Formula & Method & Remark & EWF [eV] \\
\hline
crystalline Ta$_3$NbN$_4$/a-Al$_2$O$_3$ & ML-r2SCAN & a learned potential made the glass; this method failed a lab check & 4.99 \\
Pt$_3$Cd/a-ZrO$_2$, interfacial oxygen 2 nm⁻² & ML-r2SCAN & a learned potential made the glass; this method failed a lab check & 5.22 \\